Estimates, from a fitted model

Columns: ML-estimated enthalpy of formation from the elements [eV per atom]; ML-estimated thermal conductivity [W/(m K)]
CsSn2I5 is -0.82 0.368
Na6Ag2Ir3O10 is -1.24 2.88
K3PrInBr6Cl3 is -1.93 0.410
Mg2CdN2 is -0.53 7.1
Ni2FeGa is -0.26 41.7
NbC0.6783Si0.2907 is -0.66 25.6
LaBe0.08Co0.92O2.985 is -2.63 3.94
Ge2Pt7 is -0.33 2.85
Fe3Rh5 is -0.10 36.9
NH4Nd(SeO4)2 is -1.35 1.11
SiMo2H4O10 is -1.82 2.06
Li2Ca4Si8O21 is -3.23 2.24
Tl2TeSe3 is -0.21 0.438
NdN2 (Fm-3m) is -1.02 10.0
Mo0.81Zr0.0119Hf0.0221B2 is -0.42 47.0
MoSn2O5 is -1.80 2.99
Ti3Rh4 is -0.73 6.8
InCo is -0.03 25.4
NaScPb2F8 is -3.06 0.87
CdCu is -0.04 167
Cd0.98Mg0.02CO3 is -1.58 3.38
Na3Al3Ga4Sb8 is -0.31 1.77
Tl2SrCr2O8 is -1.93 1.80
Ni3B2As2PtO12 is -1.63 4.00